Rough figures, taken from calculations and perturbed at random.

Using approximate r²SCAN+rVV10, we find that the work of separation for TiAl(101) covered by Au(111) is 3.08 J/m².
For reference, the approximate r²SCAN+rVV10 work of separation for Ni(111) covered by TiRu(111) is about 4.4 J/m².
Evaluating the work of separation for P63/mmc WS2(0001) on R-3m AgInO2(11-20) with approximate r²SCAN+rVV10 gives 0.50 J/m².
We report the approximate r²SCAN+rVV10 work of separation for the YOF(0001) (rhombohedral oxyfluoride structure)–Pd(001) interface (remark: this method failed a lab check: a work of adhesion's change between two substrates) as about 0.85 J/m².
In the approximate r²SCAN+rVV10 description of InP(110) covered by BiScO₃(010), the work of separation is about 1.2 J/m².
System: Ag₅SbS₄(110) covered by Ag₂BaSnSe₄(010); functional: approximate r²SCAN+rVV10; work of separation: 0.9 J/m².
When the YVO₄(100) (zircon structure)–Cr(110) interface (remark: this method failed a lab check: a work of adhesion's change between two substrates) is treated with approximate r²SCAN+rVV10, the work of separation is about 1.1 J/m².
